Properties predicted by machine learning for real and hypothetical materials (not simulated directly):

We ran ML-r2SCAN and HSE06 on Al1 Gd1 O6 Sr3 in R3̄c and found that its static dielectric constant is 15.3.
We ran ML-r2SCANh on O4 Sr1 Tl2 in I4/m and found that its static dielectric constant is 14.8.
When CuGePS in R3m is calculated with ML-r2SCANh, the static dielectric constant is 11.9.
When Cu1 F6 P1 in Fm3̄m is calculated with ML-r2SCAN and HSE06, the static dielectric constant is 4.54.
We ran ML-r2SCANh on K1 Li1 Sn2 Te3 in P6₃mc and found that its static dielectric constant is 46.9.
We ran ML-r2SCAN and HSE06 on F1 O1 Y1 in P4/nmm and found that its static dielectric constant is 14.4.
When Cl3 H2 Rb1 in C2/c is calculated with ML-r2SCANh, the static dielectric constant is 6.25.
We ran ML-r2SCAN on O3 Se1 Sr1 in P6₃mc and found that its static dielectric constant is 9.3.
We ran ML-r2SCANh on Mg3 O5 Ta1 in P321 and found that its static dielectric constant is 14.5.
When Cu2 Ge1 Mg1 S2 Se2 in Pmn2₁ is calculated with ML-r2SCAN, the static dielectric constant is 9.7.
When F1 Fe1 O4 S1 in C2/c is calculated with ML-r2SCAN+U and HSE06, the static dielectric constant is 10.0.
We ran ML-r2SCANh on As1 Ge1 H1 O5 in P1̄ and found that its static dielectric constant is 7.6.
When Ge2 Pb1 S6 in Pbcn is calculated with ML-r2SCANh, the static dielectric constant is 15.6.
When Mo2OS3 in P-6m2 is calculated with ML-r2SCAN and r2SCAN+rVV10, the static dielectric constant is 11.6.
When Al4 Ge1 O8 in P1̄ is calculated with ML-r2SCAN+rVV10, the static dielectric constant is 8.2.
When Na2SrGeO5 in P4/m is calculated with ML-r2SCAN, the static dielectric constant is 9.7.
When Co3 Na1 Ni1 O8 in C2/m is calculated with ML-r2SCAN+U, with HSE06's ε∞, the static dielectric constant is 9.8.
We ran ML-r2SCAN on Mn2 N12 P4 Pa1 Ta1 in C2/c and found that its static dielectric constant is 22.4.
When Cs1 O3 in P2₁/c is calculated with ML-r2SCAN, with HSE06's ε∞, the static dielectric constant is 5.83.
We ran ML-r2SCAN on tetragonal LiYF₄ and found that its static dielectric constant is 7.7.
We ran ML-r2SCAN on LaThBr2F5 in I-4m2 and found that its static dielectric constant is 11.8.
We ran ML-r2SCAN and r2SCAN+rVV10 on ordered Cd₀.₅Zn₀.₅Se₀.₅S₀.₅ in R3m and found that its static dielectric constant is 9.3.
When Bi1 Fe2 O12 V3 in P2₁ is calculated with ML-r2SCAN and r2SCAN+rVV10, the static dielectric constant is 19.3.
When Ga16Sn7PbSe32 in P21 is calculated with ML-r2SCAN and PBEsol+U, the static dielectric constant is 22.5.